Surrogate-model predictions

When a single Y atom replacing Hf as a nearest neighbour of W at a site normally held by Hf in ferroelectric orthorhombic HfO2 is calculated with ML-predicted HSE06 (remark: shallow levels aren't counted), the position of the +1/0 level above the VBM is 3.18 eV.